the junction between Ga$_{0.4375}$Al$_{0.5625}$P and In$_{0.3125}$Ga$_{0.6875}$As$_{0.5}$P$_{0.5}$ on GaAs$_{0.4375}$P$_{0.5625}$(001) was studied in ML-HSE06+SOC (remark: this method failed a lab check), where its hole barrier from the first layer into the second equals -0.72 eV.
Within ML-r²SCAN, the (001) face of Sm$_{3}$Ga$_{4}$ [#71] is found to have a work function of 2.61 eV.
Within ML-r2SCAN+rVV10 with HSE06 band edges, a film of Co$_{2}$B(101) on rhombohedral LaAlO$_{3}$(11$\bar{2}$0) (remark: this method failed a lab check) is found to have an electron barrier of 1.60 eV.
the a-SiO$_{2}$/a-HfO$_{2}$ interface with Ca–Sn oxide interlayer (cation ratio 75:25) was studied in ML-r²SCAN (remark: a learned potential made the glass; this method failed a lab check; the HfO2 is largely crystalline), where its threshold shift equals -0.691 V.
Rb$_{4}$Ge$_{2}$Sb$_{2}$OS$_{7}$I$_{2}$ [#1] was studied in ML-r2SCAN+rVV10, where its bulk modulus equals 15.3 GPa.
Ca$_{21.2}$Si$_{17.1}$Y$_{2.4}$O$_{59.2}$ glass was studied in an ML model of a learned potential, where its density equals 3.22 g/cm³.
Within ML-r2SCAN+U, the (010) face of AcMoOF$_{4}$ [#57] (from the bulk band edges) is found to have an ionization energy of 5.13 eV.
Paired Mo-on-Ta and Ta-on-Mo antisites in Ta$_{8}$V$_{4}$Mo$_{3}$Se$_{30}$ [#8] (charge: 0) was studied in ML-r2SCAN+rVV10, where its energy to exchange two nearby atoms equals 0.05 eV.
Pm-3m NbIr3(100) on P63/mmc CaAgSb(0001), fit 2 was studied in ML-r2SCAN+rVV10 with HSE06 band edges (remark: this method failed a lab check), where its electron barrier equals 0.55 eV.
amorphous Zr0.9Mg0.1O1.9 on monolayer MoS2 was studied in ML-r2SCAN with hybrid band edges (remark: a learned potential made the glass; this method failed a lab check), where its electron barrier equals 2.05 eV.
The (310) surface of RbIn5I6 [C2/m] was studied in ML-r2SCAN+rVV10, where its surface energy equals 0.20 J/m².
Within ML-r2SCAN, quasi-harmonic to first order, H$_{2}$AgInF$_{6}$ [#225] is found to have a mean linear thermal expansion at 300 K by r2SCAN of 17.9 10⁻⁶/K.
Ag$_{4}$Zn$_{3}$In [#160] was studied in ML-r2SCAN+rVV10, where its formation energy equals 0.00 eV per atom.
amorphous As60Sr25Sc11Al4 oxide was studied in ML-r²SCAN (remark: a learned potential made the glass), where its formation energy equals -2.47 eV/atom.
The (010) face of Sr$_{3}$SnOSe$_{4}$ [#29] was studied in an ML model of the study of adsorption in HSE06+D4 (starting from r2SCAN's structures), where its adsorption energy of S by HSE06+D4 equals -0.04 eV.
Within ML-r2SCAN+rVV10 with HSE06 band edges, 1L GaS in contact with ZrSiTe (remark: this method failed a lab check) is found to have an electron barrier of 1.33 eV.
Within ML-r²SCAN, glassy FeWB (atomic ratio Fe:W:B = 51:20:29) (remark: a learned potential made the glass) is found to have a density of 10.53 g/cm³.
Na$_{5}$Nb$_{2}$GaO$_{9}$ [#9] was studied in ML-r2SCAN+D4, where its shear modulus equals 40.5 GPa.
Within ML-r2SCAN+rVV10, 1L PtTe$_{2}$ in contact with Nb$_{2}$CS$_{2}$ is found to have a unrelaxed work of separation of 0.36 J/m².
HgZrO$_{3}$ [#161] was studied in ML-DD-r2SCANH with spin-orbit coupling, where its predicted band gap equals 3.15 eV.
The (11$\bar{2}$) face of Ag$_{2}$ZnSiTeS$_{3}$ [#8] was studied in ML-r2SCAN+rVV10, where its surface energy equals 0.50 J/m².
Gd(SH)S [#11] was studied in ML-r²SCAN, where its electron effective mass equals 1.60 electron masses.
CdIr$_{2}$Se$_{4}$ [#227] was studied in ML-r²SCAN, where its electron effective mass equals 0.33 electron masses.
SrTeSe glass (atomic ratio Sr:Te:Se = 27:11:62) was studied in ML-r2SCAN+rVV10 (remark: a learned potential made the glass), where its density equals 4.77 g/cm³.